formula	space group	system	theory	remark	result
tetragonal AlCuSiTe4	I-4	-	ML-HSE06 hybrid DFT	-	predicted direct band gap 2.0 eV
orthorhombic HgZn2Al6Te3S9	Cmc21	-	ML-r2SCAN+rVV10	-	highest long-wavelength LO phonon frequency ω_LO 512 1/cm
Sc2HfTa3	P4/mmm	-	ML-r2SCAN meta-GGA	-	(ρλ)_max (worst transport axis) 20 ×10⁻¹⁶ Ω m²
NaPdAsS4	I4/mcm	-	ML-r2SCAN meta-GGA	-	Debye temperature θ_D from the average phonon frequency 397 K
triclinic LiMnS2O6	P-1	-	ML-r2SCAN+U	-	highest long-wavelength LO phonon frequency ω_LO 1187 1/cm
orthorhombic GaTiAgO4	Imma	-	ML-r2SCAN meta-GGA	-	rate of change of the band gap with pressure -10 meV/GPa
rhombohedral SnAgY2KSe5	R-3m	-	ML-r2SCAN+rVV10 and r2SCAN	-	strongest IR peak position 128 1/cm
hexagonal ScB3O6	P63/m	300 K	ML-r2SCAN meta-GGA	-	lattice thermal conductivity at a crystallite size of 100 nm 3.6 W m⁻¹ K⁻¹
monoclinic Pr2SrSi2S8	Cc	-	ML-r2SCAN meta-GGA	-	largest gap in the phonon spectrum 104 1/cm
monoclinic HfSrCsF7	C2/c	-	ML-r2SCAN meta-GGA	-	predicted lowest direct energy gap with spin–orbit effects 7.5 eV
monoclinic ordered Hf0.5Ti0.5Cr4CoO12	P21	-	ML-r2SCAN+U	-	elastic modulus c44 80 GPa
orthorhombic SnAl3Nb12	Pmmm	-	ML-r2SCAN meta-GGA	-	interband contribution to ε_2 at 1.25 eV 35
triclinic RuSn15Bi16O56	P-1	-	ML-r2SCAN meta-GGA	-	phonon free energy at 1000 K -263 meV/atom
orthorhombic InIr3Mg2	Cmmm	-	ML-r2SCAN meta-GGA	-	lowest bare plasma energy over all polarisations 6.7 eV
Cr(110) on Li2SiO3(100) (lithium metasilicate structure)	-	-	ML-r2SCAN+rVV10	this method failed a lab check	Young–Dupré contact angle 142 °
rhombohedral Ga5Ru8Ta3	R-3m	-	ML-r2SCAN meta-GGA	-	absolute value of the spin polarization at E_F 9 %
Sr2In15W2	P63mc	-	ML-r2SCAN meta-GGA	-	interband contribution to ε_2 at 1.25 eV 50
PmSe	Fm-3m	-	ML-r2SCAN+rVV10	-	solar absorptance α_s (opaque) 29 %
Hf2ZnAl3	Cmmm	-	ML-r2SCAN meta-GGA	probably metallic, and in good metals electrons carry most of the heat	κ_ph,min 1.0 W m⁻¹ K⁻¹
rhombohedral GaCu5	R32	-	ML-r2SCAN meta-GGA	-	width of the hyperbolic region 0.00 eV
Rb2Mg8Te3Br12	Cm	-	ML-r2SCAN+rVV10	-	mass density 3.7 g/cm³
rhombohedral TiFe3Th3SrO12	R3	-	ML-r2SCAN+U and HSE06	-	magnitude of the hydrostatic piezoelectric coefficient d_h 5.0 pC/N
Sr4Fe3InRu12	Im-3m	-	ML-r2SCAN+U	-	N(E_F) 0.8 per eV per atom
monoclinic PbBa3Rb3CsSe20	Cm	-	ML-r2SCAN+rVV10	-	E_CB2 − E_CB1 0.3 eV